Source of all values: a machine-learned model estimating the named method's output, not calculations or measurements. Some random noise has been added.

The entry for Ag substituting for Ge paired with Pd at a site normally held by Si at nearest-neighbour distance in SiGe, ordered as zinc blende (the real alloy is random) (remark: all defects neutral) records the ML-HSE06 binding energy as 0.7 eV.
Question: For Pd at an interstitial site adjacent to substitutional vanadium in Si (Fd-3m), what is the defect binding energy (pair and separate parts all uncharged, positive means bound) in ML-HSE06? Answer: 1.52 eV.
We consider Ge containing an extra Au atom between lattice sites attached to a vacant site bordered by one Sn in substitutional positions (remark: all defects neutral), for which the ML-HSE06 interstitial-to-cluster binding energy is 3.8 eV.
Estimated association energy (energy released on pairing, with all species neutral) for the Ca-on-Ge substitution paired with substitutional Hf on the Ge site at nearest-neighbour distance in SiGe (ML-HSE06): about 0.85 eV.
As for F on the Ge sublattice and Li at an interstitial site side by side in SiGe, ordered as zinc blende (the real alloy is random), the pairing energy (isolated neutral defects minus neutral pair, positive if bound) with ML-HSE06 comes out at 1.5 eV.
The ML-HSE06 prediction for the neutral-pair binding energy (positive when the pair is more stable than its separate neutral parts) of Mn at an interstitial site paired with one Sb atom in place of a host Ge atom at nearest-neighbour distance in Ge (Fd-3m) is about 0.4 eV.
For reference, the ML-HSE06 neutral-state binding energy for the Sb-on-Ge substitution and Al on the Si sublattice in adjacent positions in the SiGe, ordered as zinc blende (the real alloy is random) lattice is about 1.8 eV.
According to ML-HSE06, the complex binding energy (sum of the two neutral formation energies minus that of the neutral pair) for Si containing substitutional Ba on the Si site and an interstitial O atom as nearest neighbours equals 1.43 eV.
The ML-HSE06 value of the pair stabilization energy (energy saved by combining two neutral defects into a neutral complex) for a defect pair in SiGe with one Cu atom in place of a host Ge atom next to a single Ga atom replacing Ge is 0.43 eV.
If ML-HSE06 is used for the first-neighbour pair formed by interstitial Fe and a substitutional C atom in silicon (remark: all defects neutral), the resulting pair binding energy is 0.87 eV.
Question: For the Ru_Ge substitutional defect paired with an interstitial Cu atom at nearest-neighbour distance in Ge (Fd-3m), what is the defect-pair binding energy (all species neutral, positive for attraction) in ML-HSE06? Answer: 1.2 eV.
